A fitted model's guesses for materials that may not exist (not calculations).

ML-DFT-r2SCAN run on orthorhombic CaAlH (space group #63) finished: predicted band-gap energy = 0.00 eV
ML-r²SCAN+rVV10 run on orthorhombic Al2SiSe (space group #44) finished: predicted band-gap energy = 1.19 eV
ML-DFT-r2SCAN run on cubic IrNi (space group #221) finished: predicted band-gap energy = 0.00 eV
ML-r²SCAN+U run on monoclinic Cs4FeRuO6 (space group #13) finished: predicted band-gap energy = 1.08 eV